Within ML-DFT-r2SCAN, Mg$_2$NbRh$_2$ [Cmmm] is found to have a reflectance (dip in reflectance) of 53 %.

Ca$_6$Ga$_3$SnH$_2$Pd$_{24}$ [P$\bar{4}$m2] was studied in ML-DFT-r2SCAN, where its reflectance (dip in reflectance) equals 51 %.

NbPd$_2$Al [Fm$\bar{3}$m] was studied in ML-DFT-r2SCAN, where its reflectance (dip in reflectance) equals 40 %.

Within ML-DFT-r2SCAN, YCu$_2$SnSb [R3c] is found to have a reflectance (dip in reflectance) of 49 %.

TmMgGe [P4/nmm] was studied in ML-DFT-r2SCAN, where its reflectance (dip in reflectance) equals 44 %.

Within ML-DFT-r2SCAN, CdRuIrSi [F$\bar{4}$3m] is found to have a reflectance (dip in reflectance) of 38 %.

Within ML-DFT-r2SCAN, V$_4$Tl$_2$CN [R$\bar{3}$m] is found to have a reflectance (dip in reflectance) of 50 %.

Sn$_3$Ni$_2$P$_2$ [Cmcm] was studied in ML-DFT-r2SCAN, where its reflectance (dip in reflectance) equals 54 %.

Ti$_2$NbAl$_5$ [I4/mmm] was studied in ML-DFT-r2SCAN, where its reflectance (dip in reflectance) equals 48 %.

Within ML-DFT-r2SCAN, CaNiCuBi$_2$ [I$\bar{4}$m2] is found to have a reflectance (dip in reflectance) of 41 %.

Within ML-DFT-r2SCAN, Sc$_8$TiO$_3$Nb$_3$ [R$\bar{3}$m] is found to have a reflectance (dip in reflectance) of 46 %.

Ta$_3$RhIr$_2$ [P4/mmm] was studied in ML-DFT-r2SCAN, where its reflectance (dip in reflectance) equals 43 %.